ML estimates for possibly hypothetical materials (not first-principles results).

| formula | space group | case | method | remark | result |
|---|---|---|---|---|---|
| amorphous SiO2/HfO2 with an oxide layer of 50% Th and 50% V | - | - | ML-r2SCAN meta-GGA | a learned potential made the glass; this method failed a lab check; the HfO2 is largely crystalline | ΔV$_{th}$ -0.266 V |
| crystalline TaZr/amorphous alumina | - | - | ML-r2SCAN meta-GGA | a learned potential made the glass | W$_{sep}$ (unrelaxed) 3.73 J/m² |
| tetragonal NaZn$_{12}$ | I4/mmm | (1 1 4) slab | ML-RPBE | - | carbon adsorption energy calculated with the RPBE functional 3.49 eV |
| orthorhombic Sr$_{2}$Al$_{2}$O$_{5}$ | Ima2 | - | ML-r2SCAN+rVV10 | - | E$_{form}$ -3.27 eV atom⁻¹ |
| non-crystalline As$_{13}$S$_{67}$Sb$_{20}$ | - | - | ML-r2SCAN+D3 | a learned potential made the glass | predicted E$_{gap}$ (excl. tail states) 1.70 eV |
| triclinic NiPd$_{7}$Cu$_{4}$ | P$\bar{1}$ | (0 1 $\bar{2}$) slab | ML-r2SCAN meta-GGA | - | work function Φ 4.97 eV |
| non-crystalline C$_{22}$H$_{15}$O$_{8}$Zr$_{55}$ (density 2.474 g/cm³) | - | - | ML-r2SCAN+rVV10 | a learned potential made the glass | formation energy -0.73 eV atom⁻¹ |
| junction between strontium stannate and KTa$_{0.75}$Sb$_{0.25}$O$_{3}$ (substrate: PbHf$_{0.25}$Ti$_{0.75}$O$_{3}$(001)) | - | - | an ML model of a dielectric-dependent hybrid with spin–orbit coupling | this method failed a lab check | VBO (first layer − the second layer) -0.23 eV |